Surrogate-model predictions

YZn (100)/NbGe$_2$ (0001) junction by ML-estimated r2SCAN+rVV10 -> work of separation 2.98 J/m²
Al (110)/Nb$_3$S$_4$ (10$\bar{1}$0) junction by ML-estimated r2SCAN+rVV10 -> work of separation 1.6 J/m²
VB (010)/IrGe (001) junction by ML-estimated r2SCAN+rVV10 -> work of separation 4.65 J/m²
R-3m GaGeTe(0001) on F-43m BAs(111)B by ML-estimated r2SCAN+rVV10 -> work of separation 0.32 J/m²
Pd (100)/LaInO$_3$ (100) junction by ML-estimated r2SCAN+rVV10 (remark: this method failed a lab check: work of separation) -> work of separation 1.75 J/m²
Cr(110) on Mo-ended Mo2B(001) (CuAl2 structure) by ML-estimated r2SCAN+rVV10 (remark: this method has passed no lab check, and failed one on pairs that react) -> work of separation 4.99 J/m²
Mo$_3$Ge (100)/Ti$_5$Si$_4$ (101) junction by ML-estimated r2SCAN+rVV10 -> work of separation 4.22 J/m²
Ca(111) on TiAl-ended Ti3AlN(111) (antiperovskite structure) by ML-estimated r2SCAN+rVV10 (remark: this method has passed no lab check, and failed one on pairs that react) -> work of separation 2.05 J/m²
Ima2 Ba2In2O5(100) on F-43m InP(110) by ML-estimated r2SCAN+rVV10 -> work of separation 2.19 J/m²
Ti$_2$AlC (0001)/TiGa$_3$ (001) junction by ML-estimated r2SCAN+rVV10 -> work of separation 4.33 J/m²
ThRh$_3$ (110)/BiFeO$_3$ (11$\bar{2}$0) junction by ML-estimated r2SCAN+rVV10 (remark: this method failed a lab check: work of separation) -> work of separation 3.63 J/m²
Pd$_{20}$Te$_7$ (01$\bar{1}$2)/Gd$_3$BiO$_3$ (100) junction by ML-estimated r2SCAN+rVV10 (remark: this method failed a lab check: work of separation) -> work of separation 1.65 J/m²
Li$_3$Sb (111)/InSe (0001) [P6$_3$/mmc] junction by ML-estimated r2SCAN+rVV10 -> work of separation 0.43 J/m²
I4/m Ti5Te4(110) on P4/mbm Mo3B2(110) by ML-estimated r2SCAN+rVV10 -> work of separation 2.24 J/m²
MnPt (101)/ThTe (111) junction by ML-estimated r2SCAN+rVV10 -> work of separation 2.72 J/m²
PdSb$_2$ (110)/VP (10$\bar{1}$0) junction by ML-estimated r2SCAN+rVV10 -> work of separation 1.88 J/m²
Rh$_2$P (111)/Mn$_2$Au (001) junction by ML-estimated r2SCAN+rVV10 -> work of separation 3.18 J/m²
NbB (010)/Mg (0001) junction by ML-estimated r2SCAN+rVV10 -> work of separation 2.78 J/m²
SrIn$_2$P$_2$ (10$\bar{1}$0)/RbHoS$_2$ (10$\bar{1}$4) junction by ML-estimated r2SCAN+rVV10 -> work of separation 0.6 J/m²
Pnnm NiSb2(101) on F-43m GaP(110) by ML-estimated r2SCAN+rVV10 (remark: this method failed a lab check: work of separation) -> work of separation 0.88 J/m²
FeRh (100)/Ti$_2$O$_3$ (11$\bar{2}$0) junction by ML-estimated r2SCAN+rVV10 -> work of separation 2.73 J/m²
Fm-3m Cu(111) on Pm-3m Cu3Au(110) by ML-estimated r2SCAN+rVV10 -> work of separation 3.05 J/m²
AgYTe$_2$ (001)/Cs$_2$SnCl$_6$ (100) junction by ML-estimated r2SCAN+rVV10 -> work of separation 0.35 J/m²
Fm-3m Ni(110) on Pm-3m CoAl(111) by ML-estimated r2SCAN+rVV10 -> work of separation 5.06 J/m²